Estimates for ideal, clean interfaces

crystal, method, remark, work of separation [J/m²]
FeNi(100) [P4/mmm] on top of CrO₂(110) [P4₂/mnm], ML-predicted r2SCAN+rVV10, -, 2.26
Os(0001) on a W-terminated W₂B(001) substrate, ML-predicted r2SCAN+rVV10, "this method has passed no lab check, and failed one on pairs that react", 6.33
Sc₄C₃(110) [I-43d] on top of KI(110) [Fm-3m], ML-predicted r2SCAN+rVV10, -, 0.77
Ti₃InN(100) [Pm-3m] on top of Cr₂AlC(0001) [P6₃/mmc], ML-predicted r2SCAN+rVV10, -, 4.45
SnWO₄(010) [Pnna] on top of AlP(110) [F-43m], ML-predicted r2SCAN+rVV10, -, 0.6
YScO₃(110) [Pnma] on top of Ba₃P₂O₈(0001) [R-3m], ML-predicted r2SCAN+rVV10, -, 1.22
YSi₂(10-11) [P6/mmm] on top of LaFeO₃(100) [Pnma], ML-predicted r2SCAN+rVV10, this method failed a lab check: work of separation, 1.41
Zr₂InN(0001) [P6₃/mmc] on top of LaYO₃(110) [Pnma], ML-predicted r2SCAN+rVV10, this method failed a lab check: work of separation, 1.88